Surrogate-model predictions

estimated r2SCAN+rVV10 gives an Im-3m Ta(110)/R-3m Pt3Te4(0001) stack a work per unit area to separate the interface into two free surfaces of 2.22 J/m^2.
estimated r2SCAN+rVV10 predicts that a Fm-3m ZrN(100)/I-42d CuPN2(101) stack (remark: this method failed a lab check: work of separation) has a work per unit area to separate the interface into two free surfaces of 2.67 J/m^2.
estimated r2SCAN+rVV10 gives a P2_1/m HfSe3(001)/I4/mmm Sr3Ti2O7(001) stack a work per unit area to separate the interface into two free surfaces of 0.39 J/m^2.
estimated r2SCAN+rVV10 gives a Pnma LaGaO3(100)/P2_1/c LaTaO4(100) stack a work per unit area to separate the interface into two free surfaces of 1.58 J/m^2.
estimated r2SCAN+rVV10 gives an I-42d AgInS2(101)/I-42d CuInSe2(101) stack a work per unit area to separate the interface into two free surfaces of 1.31 J/m^2.
estimated r2SCAN+rVV10 gives a Fd-3m LaPt2(100)/I-42m Cu2ZnGeS4(001) stack (remark: this method failed a lab check: work of separation) a work per unit area to separate the interface into two free surfaces of 2.25 J/m^2.
estimated r2SCAN+rVV10 gives an I4_1/amd Mo2N(001)/I-4 ZnIn2Te4(100) stack (remark: this method failed a lab check: work of separation) a work per unit area to separate the interface into two free surfaces of 1.65 J/m^2.
estimated r2SCAN+rVV10 predicts that a P-3m1 SrMg2As2(0001)/P2_1/m HfSe3(101) stack has a work per unit area to separate the interface into two free surfaces of 0.65 J/m^2.
estimated r2SCAN+rVV10 predicts that a Pm-3m SmRh(100)/Pnma Ca2Sn(100) stack (remark: this method failed a lab check: work of separation) has a work per unit area to separate the interface into two free surfaces of 2.22 J/m^2.
estimated r2SCAN+rVV10 gives a Pm-3n W(100)/Pm-3m YbHg(100) stack a work per unit area to separate the interface into two free surfaces of 3.23 J/m^2.
estimated r2SCAN+rVV10 gives a Pm-3m CoAl(110)/P6_3/mmc PtSb(10-10) stack a work per unit area to separate the interface into two free surfaces of 2.52 J/m^2.
estimated r2SCAN+rVV10 predicts that an Im-3m Nb(100)/P6_222 NbSi2(10-10) stack has a work per unit area to separate the interface into two free surfaces of 4.76 J/m^2.
estimated r2SCAN+rVV10 predicts that a P-3m1 CaCd2As2(0001)/Fm-3m ThO2(111) stack has a work per unit area to separate the interface into two free surfaces of 0.53 J/m^2.
estimated r2SCAN+rVV10 predicts that a Pm-3n Mo3Si(110)/Fm-3m Rh2P(110) stack has a work per unit area to separate the interface into two free surfaces of 4.26 J/m^2.
estimated r2SCAN+rVV10 predicts that a Pm-3m ZrRh3(100)/Pnma Ir2Si(100) stack has a work per unit area to separate the interface into two free surfaces of 4.91 J/m^2.
estimated r2SCAN+rVV10 predicts that a P-3m1 La2O2Se(0001)/Fm-3m MgO(100) stack has a work per unit area to separate the interface into two free surfaces of 0.64 J/m^2.